{"formula": "CdS(101̄0)–TiB interface", "xc": "ML-r2SCAN with HSE06 band edges", "remark": "this method failed a lab check", "hole barrier height [eV]": 2.0}
{"formula": "EuHgSn", "sg": "#186", "xc": "ML-r²SCAN", "reflectivity at 633 nm [%]": 57}